Estimated by a model fitted to DFT

At the ML-r²SCAN+rVV10 level, the LaCu₂(10-11) [P6/mmm]/Ni(111) [Fm-3m] interface shows a work of separation of 3.39 J m⁻².